WN on InAlAs2(001) was studied in ML-r2SCAN, where its interfacial energy equals -1.22 J m-2.

Within ML-r2SCAN, the Pt$_{3}$Pb/GaSb(001) interface is found to have an interfacial energy of -0.71 J m-2.

the NbNi$_{3}$/H-terminated diamond(001) interface was studied in ML-r2SCAN, where its interfacial energy equals 2.49 J m-2.

Within ML-r2SCAN, the YCu$_{5}$/InP(001) interface is found to have an interfacial energy of -0.13 J m-2.

Ni on GaSb(110) was studied in ML-r2SCAN, where its interfacial energy equals 0.67 J m-2.

Within ML-r2SCAN, the Pd$_{3}$B/BAs(001) interface is found to have an interfacial energy of 0.61 J m-2.

Within ML-r2SCAN, Ti2Ga3 on Cd2SeTe(001) is found to have an interfacial energy of 0.56 J m-2.

the TaB$_{2}$/AlN(0001) interface was studied in ML-r2SCAN, where its interfacial energy equals 1.60 J m-2.

Within ML-r2SCAN, ScRe2 on diamond(111) is found to have an interfacial energy of 3.15 J m-2.

Zr3Si2 on AlAs(110) was studied in ML-r2SCAN, where its interfacial energy equals 0.79 J m-2.

the Pd$_{2}$As/N-terminated diamond(001) interface was studied in ML-r2SCAN, where its interfacial energy equals 4.07 J m-2.

the CrB/CdSe(0001) interface was studied in ML-r2SCAN, where its interfacial energy equals 2.02 J m-2.

Within ML-r2SCAN, the NiSi$_{2}$/CdSe(10$\bar{1}$0) interface is found to have an interfacial energy of 1.03 J m-2.

the ZrMo$_{2}$/ZnO(0001) interface was studied in ML-r2SCAN, where its interfacial energy equals -4.18 J m-2.

Within ML-r2SCAN, the Ni$_{4}$B$_{3}$/6H-SiC(000$\bar{1}$) interface is found to have an interfacial energy of 1.68 J m-2.

the Mo$_{3}$Ge/AlGaN$_{2}$(000$\bar{1}$) interface was studied in ML-r2SCAN, where its interfacial energy equals 1.81 J m-2.

the Hf$_{5}$Sn$_{3}$/AlGaSb$_{2}$(110) interface was studied in ML-r2SCAN, where its interfacial energy equals 0.47 J m-2.

Within ML-r2SCAN, the Sc$_{3}$RuC$_{4}$/InGaAs$_{2}$(110) interface is found to have an interfacial energy of -0.14 J m-2.

ZrGa on Ga2AsSb(001) was studied in ML-r2SCAN, where its interfacial energy equals 0.23 J m-2.

Within ML-r2SCAN, the TaC/diamond(110) interface is found to have an interfacial energy of 4.62 J m-2.

Within ML-r2SCAN, the Nb$_{6}$C$_{5}$/InGaAs$_{2}$(110) interface is found to have an interfacial energy of 1.16 J m-2.

the V$_{3}$Ge/CdSe(000$\bar{1}$) interface was studied in ML-r2SCAN, where its interfacial energy equals 0.57 J m-2.

Within ML-r2SCAN, the NbAu$_{2}$/ZnS(110) interface is found to have an interfacial energy of 1.17 J m-2.

Within ML-r2SCAN, the W$_{5}$Si$_{3}$/H-terminated diamond(110) interface is found to have an interfacial energy of 1.21 J m-2.

the NbO/β-Ga$_{2}$O$_{3}$(001) interface was studied in ML-r2SCAN, where its interfacial energy equals -2.09 J m-2.

Within ML-r2SCAN, the HfN/Si(111) interface, with Se segregation is found to have an interfacial energy of 0.92 J m-2.

the Zr$_{3}$Ir/InP(001) interface was studied in ML-r2SCAN, where its interfacial energy equals -0.91 J m-2.

Within ML-r2SCAN, the CuAl/GaSb(110) interface is found to have an interfacial energy of 0.99 J m-2.

the Re/Si(110) interface, with Pt segregation was studied in ML-r2SCAN, where its interfacial energy equals 0.49 J m-2.

Within ML-r2SCAN, the Er/c-BN(110) interface is found to have an interfacial energy of 0.82 J m-2.

the CoAl/α-Ga$_{2}$O$_{3}$(0001) interface was studied in ML-r2SCAN, where its interfacial energy equals -1.75 J m-2.

Within ML-r2SCAN, the LaSi$_{2}$/diamond(001) interface is found to have an interfacial energy of 3.61 J m-2.